Estimated by a model fitted to DFT

{"formula": "I4/mmm NbGa3(001) on P4/mmm MnPd(101)", "xc": "ML-estimated r2SCAN+rVV10", "work of separation per unit area [J/m2]": 3.18}
{"formula": "BaS (100) [Fm-3m] on a LiC (011) [Immm] substrate", "xc": "ML-estimated r2SCAN+rVV10", "work of separation per unit area [J/m2]": 0.49}
{"formula": "Imma Zn2SnO4(010) [spinel (110)] on Fm-3m LiI(110)", "xc": "ML-estimated r2SCAN+rVV10", "work of separation per unit area [J/m2]": 1.13}
{"formula": "SrZnO2 (101) [Pnma] on a BaS (100) [Fm-3m] substrate", "xc": "ML-estimated r2SCAN+rVV10", "work of separation per unit area [J/m2]": 0.74}
{"formula": "SrSnO3 (010) [Pnma] on a TiCoSb (100) [F-43m] substrate", "xc": "ML-estimated r2SCAN+rVV10", "work of separation per unit area [J/m2]": 2.46}
{"formula": "NiMnSb (111) [F-43m] on a SrO (100) [Fm-3m] substrate", "xc": "ML-estimated r2SCAN+rVV10", "remark": "this method failed a lab check: work of separation", "work of separation per unit area [J/m2]": 1.43}
{"formula": "Fm-3m Ni(100) on Fm-3m Au(100)", "xc": "ML-estimated r2SCAN+rVV10", "work of separation per unit area [J/m2]": 3.41}
{"formula": "ThRh3 (110) [Pm-3m] on a LaP (100) [Fm-3m] substrate", "xc": "ML-estimated r2SCAN+rVV10", "remark": "this method failed a lab check: work of separation", "work of separation per unit area [J/m2]": 3.08}
{"formula": "CdSnAs2 (100) [I-42d] on a ZnTe (100) [F-43m] substrate", "xc": "ML-estimated r2SCAN+rVV10", "work of separation per unit area [J/m2]": 0.64}
{"formula": "RbYS2 (11-20) [R-3m] on a La2O3 (01-11) [P-3m1] substrate", "xc": "ML-estimated r2SCAN+rVV10", "work of separation per unit area [J/m2]": 0.94}
{"formula": "LaZn (100) [Pm-3m] on a Bi2Ru2O7 (100) [Fd-3m] substrate", "xc": "ML-estimated r2SCAN+rVV10", "work of separation per unit area [J/m2]": 5.36}
{"formula": "Pt2B (0001) [P6_3/mmc] on a Sn (101) [I4_1/amd] substrate", "xc": "ML-estimated r2SCAN+rVV10", "work of separation per unit area [J/m2]": 2.66}
{"formula": "Ta2AlC (0001) [P6_3/mmc] on a FePt (001) [P4/mmm] substrate", "xc": "ML-estimated r2SCAN+rVV10", "work of separation per unit area [J/m2]": 6.03}
{"formula": "Hf2N2S (0001) [P-3m1] on a GaN (111)A [F-43m] substrate", "xc": "ML-estimated r2SCAN+rVV10", "work of separation per unit area [J/m2]": 3.36}
{"formula": "P63/mmc Ti3Al(0001) on I41/amd Mo2N(001)", "xc": "ML-estimated r2SCAN+rVV10", "work of separation per unit area [J/m2]": 4.1}
{"formula": "Hf3Te2 (001) [I4/mmm] on a NaBr (100) [Fm-3m] substrate", "xc": "ML-estimated r2SCAN+rVV10", "remark": "this method failed a lab check: work of separation", "work of separation per unit area [J/m2]": 0.22}
{"formula": "WP2 (021) [Cmc2_1] on a GeO2 (110) [P4_2/mnm] substrate", "xc": "ML-estimated r2SCAN+rVV10", "remark": "this method failed a lab check: work of separation", "work of separation per unit area [J/m2]": 0.74}
{"formula": "Pm-3m PdCu3(100) on Pm-3m TiIr3(100)", "xc": "ML-estimated r2SCAN+rVV10", "work of separation per unit area [J/m2]": 5.21}
{"formula": "Fm-3m YH2(110) on Cmcm FeAl6(001)", "xc": "ML-estimated r2SCAN+rVV10", "work of separation per unit area [J/m2]": 1.9}
{"formula": "Ir2Si (010) [Pnma] on a TiAl3 (112) [I4/mmm] substrate", "xc": "ML-estimated r2SCAN+rVV10", "work of separation per unit area [J/m2]": 4.54}
{"formula": "Pm-3m FeRh(100) on Fd-3m ZnRh2O4(100)", "xc": "ML-estimated r2SCAN+rVV10", "remark": "this method failed a lab check: work of separation", "work of separation per unit area [J/m2]": 4.61}
{"formula": "Ta (100) [Im-3m] on a ScCl3 (0001) [R-3] substrate", "xc": "ML-estimated r2SCAN+rVV10", "remark": "this method failed a lab check: work of separation", "work of separation per unit area [J/m2]": 0.71}
{"formula": "Pd4S (110) [P-42_1c] on a NiSi2 (110) [Fm-3m] substrate", "xc": "ML-estimated r2SCAN+rVV10", "work of separation per unit area [J/m2]": 3.38}
{"formula": "Rh2P (111) [Fm-3m] on a CaCl2 (100) [Pnnm] substrate", "xc": "ML-estimated r2SCAN+rVV10", "remark": "this method failed a lab check: work of separation", "work of separation per unit area [J/m2]": 0.45}
{"formula": "P63/mmc Tl(10-11) on P-62m CaAgAs(10-10)", "xc": "ML-estimated r2SCAN+rVV10", "remark": "this method failed a lab check: work of separation", "work of separation per unit area [J/m2]": 1.2}
{"formula": "Te (10-10) [P3_121] on a PbTi3O7 (100) [P2_1/m] substrate", "xc": "ML-estimated r2SCAN+rVV10", "work of separation per unit area [J/m2]": 0.29}
{"formula": "Fm-3m Pd(111) on Pnma ZrGe(110)", "xc": "ML-estimated r2SCAN+rVV10", "work of separation per unit area [J/m2]": 3.63}
{"formula": "PtTe2 (0001) [P-3m1] on a ZnSe (111)B [F-43m] substrate", "xc": "ML-estimated r2SCAN+rVV10", "remark": "this method failed a lab check: work of separation", "work of separation per unit area [J/m2]": 0.5}
{"formula": "film of Cd (0001) on Nb-terminated Nb2AlC (0001)", "xc": "ML-estimated r2SCAN+rVV10", "remark": "this method has passed no lab check, and failed one on pairs that react", "interface separation energy [J/m2]": 3.26}
{"formula": "NbGe2 (10-11) [P6_222] on a TiAl (101) [P4/mmm] substrate", "xc": "ML-estimated r2SCAN+rVV10", "work of separation per unit area [J/m2]": 3.08}
{"formula": "BN (0001) [P6_3/mmc] on a RuAl2 (111) [Fddd] substrate", "xc": "ML-estimated r2SCAN+rVV10", "work of separation per unit area [J/m2]": 0.37}
{"formula": "NbRu (101) [P4/mmm] on a ThIr5 (0001) [P6/mmm] substrate", "xc": "ML-estimated r2SCAN+rVV10", "work of separation per unit area [J/m2]": 5.75}